Estimated by a model fitted to DFT

Task: estimate the surrogate hybrid DFT (HSE06) result for Ta on Zr's site next to Zn on Hf's site in HfZrO4 (Pc) (an ordered alloy).
Answer: E_bind for neutral defects (energy cost of separating the pair) 4.09 eV

Q: What does ML-estimated hybrid DFT (HSE06) give for a Fe–F defect pair (Fe_i–F_i) in zinc-blende SiGe (an ordered alloy)?
A: The E_bind for EF at midgap (energy cost of separating the pair) is 0.61 eV.

Task: estimate the estimated hybrid DFT (HSE06) result for a F–Cd defect pair (F_i–Cd_Y) in cubic yttrium sesquioxide.
Answer: E_bind for Cd_Y^0 + F_i^0 -> (Cd_Y-F_i)^0 (energy cost of separating the pair) 0.78 eV

Task: estimate the surrogate hybrid DFT (HSE06) result for La on Ga's site next to S on O's site in β-Ga2O3 (C2/m).
Answer: E_bind for La_Ga^0 + S_O^+2 -> (La_Ga-S_O)^+2 (energy cost of separating the pair) 0.25 eV

Q: What does ML-estimated hybrid DFT (HSE06) give for In on Hf's site next to Ti on Si's site in HfSiO4 (I41/amd)?
A: The E_bind for In_Hf^-1 + Ti_Si^-1 -> (In_Hf-Ti_Si)^-2 (energy cost of separating the pair) is -0.24 eV.

Q: What does estimated hybrid DFT (HSE06) give for a Cu–vacancy defect pair (Cu_i–Va_Al) in theta-aluminum(III) oxide?
A: The E_bind for Va_Al^-2 + Cu_i^+2 -> (Va_Al-Cu_i)^0 (energy cost of separating the pair) is 4.54 eV.

Q: What does ML-estimated hybrid DFT (HSE06) give for a Si–Hf defect pair (Si_In–Hf_In) in CuAu-type InGaAs2 (an ordered alloy)?
A: The E_bind for Hf_In^+1 + Si_In^+1 -> (Hf_In-Si_In)^+2 (energy cost of separating the pair) is -0.29 eV.

Q: What does ML-estimated hybrid DFT (HSE06) give for diffusion of C-site Zr via C vacancies in 4H-carborundum (neutral)?
A: The migration barrier is 4.85 eV.

Task: estimate the surrogate hybrid DFT (HSE06) result for Sr on Zr's site next to W on Zr's site in monoclinic ZrO2 (P21/c) (remark: shallow levels aren't counted).
Answer: trap level Et − Ev (+2/0) 0.88 eV

Q: What does ML-estimated hybrid DFT (HSE06) give for a H–B defect pair (H_i–B_Ga) in InGaZnO4 (indium gallium zinc oxide) (#10) (an ordered alloy)?
A: The E_bind for EF at the VBM (energy cost of separating the pair) is 0.32 eV.

Q: What does surrogate hybrid DFT (HSE06) give for P on Te's site next to Sr on Zn's site in ZnTe (F-43m) (remark: shallow levels aren't counted)?
A: The trap level Et − Ev (0/−1) is 0.02 eV.

Q: What does ML-hybrid DFT (HSE06) give for Cl on S's site next to F on S's site in 2H-MoS2 (P63/mmc)?
A: The E_bind for Cl_S^0 + F_S^0 -> (Cl_S-F_S)^0 (energy cost of separating the pair) is 0.49 eV.

Q: What does ML-hybrid DFT (HSE06) give for a vacancy of Si next to interstitial C in diamond cubic Si (Fd-3m) (remark: shallow levels aren't counted)?
A: The trap level Et − Ev (+1/0) is 0.27 eV.

Task: estimate the ML-hybrid DFT (HSE06) result for a vacancy–Cu defect pair (Va_Mg–Cu_Mg) in MgO (magnesium monoxide) (#225).
Answer: E_bind for Cu_Mg^+1 + Va_Mg^0 -> (Cu_Mg-Va_Mg)^+1 (energy cost of separating the pair) 0.68 eV

Task: estimate the ML-hybrid DFT (HSE06) result for an O–P defect pair (O_i–P_La) in A-type lanthanum sesquioxide.
Answer: E_bind for neutral defects (energy cost of separating the pair) 4.38 eV

Q: What does estimated hybrid DFT (HSE06) give for a Cr–C defect pair (Cr_i–C_O) in monoclinic hafnium(IV) oxide (#14)?
A: The E_bind for EF at midgap (energy cost of separating the pair) is 2.25 eV.